Compound; Functional; Unrelaxed work of separation [J/m²]
monolayer GeS on Pb(111); ML-r2SCAN+rVV10; 0.45
monolayer ZrNCl on Ta2Se; ML-r2SCAN+rVV10; 0.31
Pd(100) contact to monolayer Bi₂Te₃; ML-r2SCAN+rVV10; 2.42
monolayer WSi2N4 on Cu(110); ML-r2SCAN+rVV10; 0.50
W(110) contact to monolayer SnS₂; ML-r2SCAN+rVV10; 7.60
monolayer SnS on In(001); ML-r2SCAN+rVV10; 0.47
monolayer SnSe on Ta(110); ML-r2SCAN+rVV10; 4.30
Ta(111) contact to monolayer GaTe; ML-r2SCAN+rVV10; 4.33
NbS₂ contact to monolayer PtS₂; ML-r2SCAN+rVV10; 0.29
Fe(110) contact to monolayer Sb₂Te₃; ML-r2SCAN+rVV10; 2.26
monolayer ZrSe2 on HfSiS; ML-r2SCAN+rVV10; 0.27
As(011̄2) contact to monolayer MoSi₂N₄; ML-r2SCAN+rVV10; 0.32
Ta₂Se contact to monolayer HfSe₂; ML-r2SCAN+rVV10; 0.38
Ni(111) contact to monolayer BiOCl; ML-r2SCAN+rVV10; 0.51
Rh(111) contact to monolayer ZrS₂; ML-r2SCAN+rVV10; 1.92
monolayer ZrS2 on VS2; ML-r2SCAN+rVV10; 0.25
monolayer HfS2 on Td-WTe2; ML-r2SCAN+rVV10; 0.25
Mo(100) contact to monolayer GaS; ML-r2SCAN+rVV10; 4.36
monolayer MoS2 on Pt(110); ML-r2SCAN+rVV10; 1.75
Nb(110) contact to monolayer MoSSe (Se side down); ML-r2SCAN+rVV10; 1.68
monolayer GeS on IrTe2; ML-r2SCAN+rVV10; 0.34
Pd(100) contact to monolayer MoS₂; ML-r2SCAN+rVV10; 1.66
monolayer ZrNCl on Sn(101); ML-r2SCAN+rVV10; 0.26
NiSi₂(110) contact to monolayer WS₂; ML-r2SCAN+rVV10; 0.36
Fe(110) contact to monolayer WSSe (Se side down); ML-r2SCAN+rVV10; 1.19
As(0001) contact to monolayer PtSe₂; ML-r2SCAN+rVV10; 0.29
NiTe₂ contact to monolayer Bi₂Se₃; ML-r2SCAN+rVV10; 0.29
As(011̄2) contact to monolayer MoSSe (S side down); ML-r2SCAN+rVV10; 0.39
Pd(111) contact to monolayer HfSe₂; ML-r2SCAN+rVV10; 1.23
VTe₂ contact to monolayer α-In₂Se₃ (tetrahedral In down); ML-r2SCAN+rVV10; 0.24
ZrSiTe contact to monolayer BiOCl; ML-r2SCAN+rVV10; 0.20
monolayer SnS on Ti(10-11); ML-r2SCAN+rVV10; 4.85